Predictions of a model fitted to DFT for possibly hypothetical materials

compound & theory & unrelaxed W_sep [J/m²] \\
\hline
1L GaTe on a Ti (11-20) electrode & ML-r2SCAN+rVV10 & 4.62 \\